Estimates, from a fitted model

Columns: ML-estimated bulk modulus [GPa]; ML-estimated highest phonon frequency [THz]; ML-estimated Debye temperature [K]; ML-estimated atomic volume [Å³]
Gd2Ga2N2O11: 97 39.0 380 11.67
Sm1.97Bi0.03Ir2O7: 199 19.7 400 12.31
Ba3SmCrRu3O12: 125 22.3 370 13.60
V6Ni9WO27: 132 27.6 510 11.00
TiNbAlN: 187 17.6 600 13.33
Cs3H5Pd: 12.4 41.1 160 23.2
AlB0.6895N0.2955O0.06Tb3: 74 15.1 270 23.0
K2LiFe6F21: 49.3 20.2 380 13.26
Rb2SrMnAg10S8: 48.3 9.36 180 22.2
Zr3Rh4O12: 215 21.5 510 11.04
GdB0.396Pd3C0.044: 147 12.2 250 16.01
AlVO4: 120 30.5 640 11.49
AlHS2 (Pnma): 28.7 63.0 350 18.47
PrTa2: 96 5.87 160 22.6
K3Co2Ag3F12: 47.6 16.2 250 15.17
Pr15Si19: 80 10.9 340 23.0